Machine-learning estimates for real and hypothetical materials (not calculations):

cubic C (110)/orthorhombic BeO2H2 (001) interface by ML-r2SCAN+rVV10 (remark: this method failed a lab check) => work of separation 1.26 J/m²
Al31SbN32 (P-43m) by ML-DFT-r2SCAN => static permittivity 9.7
Sc7U3Tl9GaS20 (105) surface (I4/mmm, #139) by ML-r2SCAN+rVV10 => surface energy 0.59 J/m2
Na2ZnGeS4 (I-4, #82) by ML-DFT-HSE06 => electronic permittivity 4.16